{"formula": "Cu2HgSn2O4", "sg": "P21/c", "case": "(100) surface", "xc": "ML-RPBE", "adsorption energy of atomic hydrogen at the GGA-RPBE level [eV]": 0.41}